Estimated by a model fitted to DFT

surrogate r²SCAN+rVV10 run on rhombohedral CsGeI3 (11-20)/cubic NaBr (100) interface finished: work of separation W_sep = 0.17 J/m2
surrogate r²SCAN+rVV10 run on hexagonal Ti (0001)/hexagonal Pd2Ge (11-21) interface finished: work of separation W_sep = 4.14 J/m2